# Approximate values from a learned model for known or invented materials

[ML-r2SCAN and HSE06] monoclinic In3GdO6 (C2): highest e31,f under substrate clamping = 0.120 C/m²
[ML-r²SCAN] LaPO3 (P21/m), (10-1) surface: direction-averaged surface stress (tensile positive) = 0.99 N/m
[ML-r2SCAN+rVV10 and PBEsol+U] cubic SnY2Se4 (Fd-3m): optical reflectivity at photon energies below Eg = 0.262
[ML-r²SCAN] Ta3Fe4Mo (P4/mmm): second-order elastic constant C66 = 68.4 GPa
[ML-r²SCAN] Pd2AsTe3 (P-3m1): ρ·λ = 14.1 ×10⁻¹⁶ Ω m²
[ML-HSE] rhombohedral Na5Cs3Br8 (R-3m): predicted minimum direct band gap = 5.28 eV
[ML-r2SCAN+U] Mg2Co2W2O9 (P-3c1): energy difference from the first conduction band to the next with the same spin = 0.02 eV
[ML-r2SCAN with HSE06 band edges] CuAl on AlN (10-10) (remark: this method failed a lab check): hole Schottky barrier = 3.08 eV
[ML-r²SCAN] RbLiSO4 (Fdd2): electron Fröhlich parameter αe = 4.2
[ML-r²SCAN] trigonal Cd2Zr2N (P-3m1): net spin moment = 0.000 μ_B/atom
[ML-r²SCAN] orthorhombic Mg4Gd (Imma): magnitude of the spin polarisation of the Fermi-level density of states = 0.8 %
[ML-r2SCAN+U] hexagonal Ga2Cr2Ca4O11 (P63mc), 300 K: ρc_v = 2.63 MJ/(m³ K)